Estimates, from a fitted model

Columns: ML-estimated volume per atom [Å³]; ML-estimated Debye temperature [K]
GeSmY: 26.3, 283
Na₂Ti₃Cd₃O₁₀: 12.39, 427
AlBiTe₀.₉₄Mo₀.₀₆O₆: 12.31, 437
Ca2TiPrO5: 13.41, 494
K₁₁Tm₃Nb₆SnO₂₆: 16.60, 338
Ba₂FeOsO₆: 13.22, 391
LuAgSe₂: 24.1, 192
DySi₂Os₂: 16.49, 321
Sr3Al3Ge2NbO14: 13.23, 475
Cd2In2Se5: 27.6, 175
LuMn: 20.7, 236
YCl₃O₉: 14.68, 281
K₂Ga₂SiSe₆: 27.9, 188
SnV₂O₁₀: 16.48, 292
K₂ZrS₆Pt₃: 22.8, 191
Rb₂LiAlO₃: 15.87, 329
TeAlSeCl₄: 29.7, 156
Tb₆In₂₃Au₁₂: 21.9, 209
GaS₂: 22.4, 266
Sr11Re4O24: 14.10, 372
SrFe10O15: 10.60, 552
Cd₁.₂₅Mn₀.₇₅As₃I: 26.1, 186
Ca0.97Y0.03F2.22: 13.33, 502
ZrPb₀.₉₂Ba₀.₀₈S₃: 23.6, 232